A fitted model's guesses for possibly hypothetical materials (not calculations)

Q: What does ML-r²SCAN give for AgSrScF6 (space group Cm, No. 8) (at 300 K)?
A: The 50% thermal conductivity accumulation frequency is 47.6 cm^-1.